Predictions of a model fitted to DFT (not calculations).

tetragonal BaMgIn2Co (I-4m2, #119); ML-r²SCAN; absorptive part of the interband relative permittivity at 1.25 eV 26.9
tetragonal RbAl(NH2)4 (P4/n, #85); ML-r²SCAN+rVV10; phonon cutoff frequency 3667 cm^-1